Machine-learning estimates, not calculations

surrogate HSE06 gives the I_O-Ti_Zr pair in monoclinic ZrO2 [P21/c] a pair binding energy for a Fermi level at mid-gap of 0.85 eV.
ML-estimated HSE06 gives Al replacing a C atom beside an Al_C substitution in 4H-SiC a binding energy for Al_C(-1) + Al_C(-1) → Al_C–Al_C(-2) of -0.57 eV.
ML-predicted HSE06 predicts that a C atom occupying an O site next to a Fe interstitial in monoclinic HfO2 has a binding energy (positive if they attract) (C_O(+1) + Fe_i(+1) → C_O–Fe_i(+2)) of 1.4 eV.
surrogate HSE06 gives B on Al's site next to interstitial Cu in α-Al2O3 (remark: shallow levels aren't counted) a +3/+2 level, VBM-referenced of 0.67 eV.
estimated HSE06 gives arsenic on the aluminum site paired with a C_i interstitial in wurtzite AlN [P63mc] a binding energy of the pair in charge state +4 of -1.96 eV.
ML-predicted r2SCAN gives O hopping via vacancies in C [Fd-3m] (diamond-cubic, on C's site, paired with a vacancy of C, charge -2) a long-range migration barrier of 5.87 eV.
ML-predicted HSE06 predicts that a complex of Ga replacing an O atom and a Na interstitial in α-quartz SiO2 [P3221] has an energy gain upon Ga_O(-1) + Na_i(+1) → Ga_O–Na_i(0) of 1.64 eV.
ML-estimated HSE06 gives Mg in place of one Ga atom next to substitutional Ta on the Ga sublattice in wurtzite GaN [P63mc] (remark: shallow levels aren't counted) a thermodynamic charge transition level (+1/0) from the valence band of 2.95 eV.
ML-estimated HSE06 predicts that a complex of O on the Si site and a Te atom occupying a Si site in silicon (remark: shallow levels aren't counted) has a +1/0 level, VBM-referenced of 0.83 eV.